Compound, Symmetry, System, Functional, Remark, Result
Tl dissolved in Ir at 600 K, -, -, ML-r2SCAN meta-GGA, -, intergranular segregation free energy -1.14 eV
CaCd2Si3F18, No. 63, -, ML-r2SCAN meta-GGA, -, estimated band gap 6.29 eV
In5Al3As8, No. 81, -, ML-HSE06 hybrid DFT, -, estimated band gap 1.32 eV
"amorphous arsenic-antimony-sulfur (62 at.% As, 6 at.% Sb and 32 at.% S)", -, -, ML-r²SCAN+D3, a learned potential made the glass, formation energy 0.04 eV/atom
AuZnTe, No. 216, -, ML-r2SCAN meta-GGA, -, estimated band gap 0.00 eV
Fe2B (001)/MgO2H2 (0001) Schottky contact, -, -, ML-r²SCAN+rVV10 with HSE06 band edges, this method failed a lab check, n-type barrier height 4.75 eV
Zr3Ir contact on AlGaN2 (000-1), -, -, ML-r2SCAN meta-GGA, -, interfacial energy γ -1.04 J m⁻²
a-Si29.1Mg6.4O64.5, -, -, ML-r2SCAN meta-GGA, a learned potential made the glass, estimated band gap including tail states 4.59 eV
Cs2AgCd, Cmcm, "neutral Ag vacancy, Ag-rich", ML-r2SCAN meta-GGA, -, defect formation enthalpy ΔH_f 0.35 eV
Sc3Si6As, No. 65, (1 5 1) slab, ML-r2SCAN meta-GGA, -, specific surface energy 1.05 J m⁻²
Sc3InS6, No. 141, -, ML-r²SCAN+rVV10, -, valence-band hole effective mass 1.14 m₀
Y2GaGe2, No. 127, "yttrium vacancy hopping, path: the easiest", ML-r²SCAN on a learned potential's paths, -, migration energy ΔE_m 2.03 eV
WSi2N4 monolayer/Ag (110) interface, -, -, ML-r²SCAN+rVV10 with HSE06 band edges, this method failed a lab check, n-type barrier height 0.50 eV
Hf2P3, No. 115, -, ML-rev-vdW-DF2, -, ΔH_f -1.06 eV/atom
Ba2PtSi3, No. 10, "Pt–Si exchange defect, charge: 0", ML-r2SCAN meta-GGA, -, formation energy of a close antisite pair 0.89 eV
Ba3P4O, No. 14, "(1 0 2) slab, from the bulk band edges", ML-r²SCAN+rVV10, -, ionization potential 3.18 eV
amorphous Ga63Ag14Se23, -, -, ML-r²SCAN+rVV10, a learned potential made the glass, formation energy -0.06 eV/atom
Ba2CoOsGe2, No. 115, (0 0 1) slab, ML-r2SCAN meta-GGA, -, DFT-r2SCAN OH adsorption energy -1.62 eV
LuYInSbO7, Imma, -, ML-HSE06 hybrid DFT, -, estimated band gap 3.99 eV
Bi2(SO4)3, No. 15, -, ML-HSE06 hybrid DFT, -, optical permittivity ε_opt 3.12
Ba2As2TeO9, No. 2, -, ML-r2SCAN meta-GGA, -, valence-band hole effective mass 6.6 m₀
"junction between Si1−xGex (x = 0.5) and Si1−xGex (x = 0.15625), strained to GaAs (110)", -, -, ML-HSE06+SOC, this method failed a lab check, valence band offset E_v(first layer) − E_v(second layer) 0.19 eV
RbCaF3 (110) deposited on PdCoO2 (01-12), -, -, ML-r²SCAN+rVV10, this method failed a lab check, work of separation W_sep 0.87 J m⁻²
W4Hf9, No. 166, (11-26) slab, ML-r2SCAN meta-GGA, -, specific surface energy 2.27 J m⁻²